# Machine-learning estimates for known or invented materials (not simulated directly)

When Mg2PdO3 (space group Immm, No. 71) is calculated with ML-r2SCAN, the effective mass of a hole (m*h) is 1.25 m_0.
We ran ML-HSE06 with spin-orbit coupling where it matters, averaged at 300 K, over all directions on ordered BeSe0.25S0.75 (space group Pmc21, No. 26) (carriers: holes) and found that its HSE06 mean hole effective mass mh* is 0.69 m_0.
We ran ML-r2SCAN on Mg3Zn2CdS6 (space group R3m, No. 160) and found that its effective mass of a hole (m*h) is 1.27 m_0.
When LiC6H4O3N·H2O (space group P21/c, No. 14) is calculated with ML-r2SCAN, the effective mass of a hole (m*h) is 7.1 m_0.
When C14H12P2O5 (space group P-1, No. 2) is calculated with ML-r2SCAN+rVV10, the effective mass of a hole (m*h) is 8.2 m_0.
When RbLiLaBr5 (space group Pc, No. 7) is calculated with ML-r2SCAN+rVV10, the effective mass of a hole (m*h) is 4.5 m_0.
We ran ML-r2SCAN on langbeinite (K2Mg2(SO4)3) and found that its effective mass of a hole (m*h) is 26.7 m_0.
We ran ML-r2SCAN+U on Sr3Mn2O6 (space group I4/mmm) and found that its effective mass of a hole (m*h) is 2.43 m_0.
We ran ML-r2SCAN on RbLa2P4H5O13 (space group P4/nmm, No. 129) and found that its effective mass of a hole (m*h) is 5.9 m_0.
We ran ML-r2SCAN+U on MnScAlO4 (space group R3m, No. 160) and found that its effective mass of a hole (m*h) is 5.2 m_0.
When Al2Zr2O5(OH)4 (space group P2/m, No. 10) is calculated with ML-r2SCAN+rVV10, the effective mass of a hole (m*h) is 3.12 m_0.
When Pb2ZnO2IBr (space group P3m1, No. 156) is calculated with ML-r2SCAN+rVV10, the effective mass of a hole (m*h) is 1.05 m_0.